Estimates from a network trained on simulations for known or invented materials (not simulated directly)

ML-DFT (r2SCAN) run on GaNb2Pt [P42/mmc] finished: ratio of absorption cross-section to particle volume for a small sphere suspended in water at wavelengths of 700 to 1350 nm = 3.6 μm²/μm³